ML-r²SCAN gives rhombohedral As₂Mn₃Ni₄Pd₈Sb₄ (R-3m) a maximum integrated spin magnetization within an atomic sphere of 4.14 Bohr magnetons.
ML-r²SCAN predicts that Ti4V2C3As3 (C2/c) has a stiffness matrix element C12 of 114 GPa.
ML-r²SCAN predicts that tetragonal Pt₂WZn intermetallic (P4/mmm) has an unscreened free-electron (Drude) plasma energy of 5.81 eV.
ML-r2SCAN+rVV10 gives Pt (111) deposited on C (001) (diamond type) (remark: this method failed a lab check) a contact angle (CA) of 29 deg.
ML-r²SCAN gives tetragonal Sr₃Hf₂Pd intermetallic (P4/mmm) a stiffness matrix element C66 of 19.3 GPa.
ML-r²SCAN predicts that orthorhombic BaAu₃Al intermetallic (Immm) has a small-sphere absorption in water over the 700–1350 nm range of 5.52 μm²/μm³.
ML-r²SCAN gives orthorhombic Y₄In₄Cu₃Au₉ intermetallic (Immm) a stiffness matrix element C66 of 38.0 GPa.
ML-r²SCAN predicts that Mg3Al5 (Cmcm) has a lowest plasma frequency ω_p of 4.47 eV.